Surrogate-model predictions

At the ML-predicted r2SCAN+rVV10 level, TiB2(10-12)/MoB(001) shows a work of separation per unit area of 5.17 J/m^2.